Machine-learning estimates, not calculations

Q: What does surrogate r2SCAN meta-GGA give for Ge interstitial migration in LiTaO3 (space group R3c, No. 161) (rhombohedral, doubly positive)?
A: The migration barrier is 1.55 eV.

Task: estimate the ML-r2SCAN meta-GGA result for Co migration by the interstitial mechanism in ZrO2 (space group P21/c) (monoclinic, charge 0).
Answer: migration barrier 2.05 eV

Q: What does ML-HSE06 hybrid DFT give for He migration by the interstitial mechanism in SiC (space group P63mc) (4H, charge +2)?
A: The migration barrier is 2.26 eV.

Q: What does ML-predicted HSE06 hybrid DFT give for Sc interstitial migration in La2O3 (space group P-3m1, No. 164) (hexagonal, singly positive)?
A: The migration barrier is 1.25 eV.